According to ML-r2SCAN, quasi-harmonic to first order, tetragonal BaPtCuSb2 (P4/nmm, no. 129) has an average linear CTE at room temperature (r2SCAN) of 15 ppm/°C.

According to ML-r2SCAN, quasi-harmonic to first order, tetragonal ReAlGe (I4mm, no. 107) has an average linear CTE at room temperature (r2SCAN) of 7 ppm/°C.